Compound  Space group  System  Method  Remark  Result
BiSF  P-3m1  (0001) surface  ML-r²SCAN+rVV10  -  ionization energy 6.77 eV
R-3m Bi(0001) on P2/c ScTaO4(010)  -  -  ML-r²SCAN+rVV10  this method failed a lab check  work of separation 0.37 J/m²
Hf$_3$Mg$_3$BeCd$_2$O$_{12}$  P-3m1  -  ML-DFT-r2SCAN  -  mean lattice thermal conductivity with one isotope of each element at 300 K by the Boltzmann equation in r2SCAN 6.7 W/(m K)
Zr$_2$Nb$_2$Pd  Ia-3  -  ML-DFT-r2SCAN  -  shear modulus 42.2 GPa
Cd3Zn17S20  Pmm2  -  ML-PBE0  -  formation energy -0.92 eV/atom
cubic GeTe(100) grown on monoclinic Al$_2$O$_3$(100)  -  -  ML-r²SCAN+rVV10 with HSE06 band edges  -  valence offset (film less substrate) 3.34 eV
TiP$_4$O$_{12}$  C2/c  -  ML-DFT-r2SCAN  -  bulk modulus 41.5 GPa
tetragonal TiAl(101) on an orthorhombic GeSe(100) substrate  -  -  ML-r²SCAN+rVV10  this method failed a lab check  work of separation 1.64 J/m²
(10-1) YScTe$_2$Se$_2$ surface  P2$_1$  -  an ML model of the study of adsorption in HSE06 (starting from r²SCAN's structures)  -  adsorption energy of H by HSE06 0.49 eV
Pt$_{31}$WS$_{32}$  Imm2  S hopping between interstitial positions, path: the easiest  ML-r²SCAN+rVV10 on a learned potential's paths  -  migration barrier 0.78 eV
arsenic (As)  R-3m  Sr as a dilute alloying solute  ML-r²SCAN+rVV10  -  heat of solution from its element -0.75 eV
PbAl$_3$La$_4$  Cmmm  -  ML-r²SCAN+rVV10  -  estimated band gap 0.00 eV